In place of calculations or measurements, all entries below give a machine-learned model's estimate of what the named method would yield. Some random noise has been added.

Our ML-estimated HSE06 estimate of the neutral binding energy (referenced to the two isolated neutral defects, positive if pairing is favoured) for an interstitial Fe atom paired with Br on the O sublattice at nearest-neighbour distance in rutile TiO2 is -0.5 eV.
In ML-estimated HSE06, the pairing energy (isolated neutral defects minus neutral pair, positive if bound) associated with Sn at a site normally held by Si adjacent to a single vanadium interstitial in α-quartz SiO2 is 3.0 eV.
The pair binding energy obtained with ML-estimated HSE06 for β-Ga2O3 with Cd on the Ga sublattice sitting right next to an interstitial Pt atom (remark: all defects neutral) is 3.8 eV.
The short answer is that the ML-estimated HSE06 pair binding energy for Nb at an interstitial site adjacent to the W interstitial in SnO2 (remark: all defects neutral) is -0.3 eV.
The entry for a defect pair in SnO with the B_i defect next to interstitial Pt records the ML-estimated HSE06 pair binding energy (neutral charge states, negative if unbound) as 1.6 eV.
Turning to Y substituting for In and interstitial Ru side by side in InGaAs2 (P-4m2), the ML-estimated HSE06 pairing energy (isolated neutral defects minus neutral pair, positive if bound) amounts to 0.7 eV.
At the ML-estimated HSE06 level, the pairwise binding energy for Bi at a site normally held by Zn and Sb substituting for Zn on neighbouring sites in wurtzite ZnO (remark: all defects neutral) is 0.9 eV.
For reference, the ML-estimated HSE06 defect-defect binding energy for a defect pair in rutile TiO2 with interstitial N next to substitutional Bi on the O site (remark: all defects neutral) is 1.8 eV.
ML-estimated HSE06 predicts the binding energy (neutral pair relative to its separate neutral parts, positive if bound) for In occupying one Si site and an empty N lattice site on neighbouring sites in β-Si3N4 to be 5.2 eV.
